# Estimates from a network trained on simulations for possibly hypothetical materials

With ML-r2SCAN+rVV10, we obtain for the (001) surface of Ag6Se2S (space group P42/mnm) an ionization potential (IP) of 5.6 eV.
With ML-DFT (PBEsol), we obtain for the CuTaO3(110) surface (space group C2/m) an ionization potential (IP) of 5.4 eV.
With ML-r2SCAN+D4, we obtain for the Ba4Mg4SbAs3F4(110) surface (space group P4mm) an ionization potential (IP) of 3.5 eV.
Calculations on the Bi2CuTiO6(010) surface (space group Pc) with ML-r2SCAN+U yield an ionization potential (IP) of 6.1 eV.
Calculations on the (110) surface of SrGaAsTe (space group Cmc21) with ML-r2SCAN meta-GGA yield an ionization potential (IP) of 4.6 eV.
Calculations on the BiScSe3(013) surface (space group Pnma) with ML-r2SCAN+rVV10 yield an ionization potential (IP) of 5.6 eV.
With ML-r2SCAN meta-GGA, we obtain for the LaZn3As3(10-10) surface (space group P6_3/mmc) an ionization potential (IP) of 4.4 eV.
Calculations on the SiPSe(001) surface (space group C2) with ML-r2SCAN meta-GGA yield an ionization potential (IP) of 5.8 eV.
Calculations on the Ag3InHfTe4(100) surface (space group P-43m) with ML-r2SCAN+rVV10 yield an ionization potential (IP) of 5.0 eV.
With ML-r2SCAN+rVV10, we obtain for the (211) surface of RbZnI3 (space group C2/c) an ionization potential (IP) of 6.2 eV.
With ML-r2SCAN meta-GGA, we obtain for the LaBO3(11-23) surface (space group R-3c) an ionization potential (IP) of 5.7 eV.
With ML-r2SCAN meta-GGA, we obtain for the LiInGaSi2N5(10-1) surface (space group P2_1) an ionization potential (IP) of 5.1 eV.
With ML-r2SCAN meta-GGA, we obtain for the Ba3Si4As6(10-1) surface (space group P2_1/m) an ionization potential (IP) of 3.0 eV.
With ML-r2SCAN meta-GGA, we obtain for the Ba5CaMg2Si4O16(103) surface (space group P-1) an ionization potential (IP) of 5.1 eV.
With ML-r2SCAN meta-GGA, we obtain for the (100) surface of As2S5 (space group Fdd2) an ionization potential (IP) of 6.1 eV.
With ML-r2SCAN meta-GGA, we obtain for the SrGaO2Cl(100) surface (space group C2/m) an ionization potential (IP) of 6.8 eV.
With ML-r2SCAN meta-GGA, we obtain for the dolomite-type MgSn(BO3)2(01-12) surface an ionization potential (IP) of 8.1 eV.
Calculations on the Ra2ZrTiO6(111) surface (space group Fm-3m) with ML-r2SCAN meta-GGA yield an ionization potential (IP) of 4.3 eV.
With ML-r2SCAN+rVV10, we obtain for the TiIF3(110) surface (space group Cmc2_1) an ionization potential (IP) of 7.0 eV.
With ML-r2SCAN+rVV10, we obtain for the Rh(OH)3(02-21) surface (space group R-3) an ionization potential (IP) of 4.9 eV.
With ML-r2SCAN+rVV10, we obtain for the Cu2ZnAl2S5(110) surface (space group I-42d) an ionization potential (IP) of 5.6 eV.
Calculations on the OSiTe3(0001) surface (space group R-3) with ML-r2SCAN+rVV10 yield an ionization potential (IP) of 5.0 eV.
Calculations on the PbZnSb4(100) surface (space group Pna2_1) with ML-r2SCAN meta-GGA yield an ionization potential (IP) of 4.4 eV.
Calculations on the (310) surface of Be3ZnGa4As4Te4 (space group P2221) with ML-r2SCAN+rVV10 yield an ionization potential (IP) of 5.3 eV.
With ML-r2SCAN+U, we obtain for the Ca3Mg21Mn4O32(10-1) surface (space group P-1) an ionization potential (IP) of 5.0 eV.
Calculations on the MgZn2CdS4(010) surface (space group P2_12_12_1) with ML-r2SCAN meta-GGA yield an ionization potential (IP) of 6.5 eV.
With ML-r2SCAN meta-GGA, we obtain for the (010) surface of Zn3TeSe2 (space group Imm2) an ionization potential (IP) of 5.7 eV.
With ML-r2SCAN meta-GGA, we obtain for the Ca4Nb2O9(0001) surface (space group P-3c1) an ionization potential (IP) of 3.7 eV.
Calculations on the Na5AuO2Se(113) surface (space group P4/mmm) with ML-r2SCAN meta-GGA yield an ionization potential (IP) of 3.2 eV.
With ML-r2SCAN+rVV10, we obtain for the AtAlSe(001) surface (space group Pnna) an ionization potential (IP) of 6.1 eV.
Calculations on the (100) surface of SiN2 (space group Pa-3) with ML-r2SCAN meta-GGA yield an ionization potential (IP) of 6.1 eV.
Calculations on the Mg2HgIrO6(111) surface (space group Fm-3m) with ML-r2SCAN+rVV10 yield an ionization potential (IP) of 6.1 eV.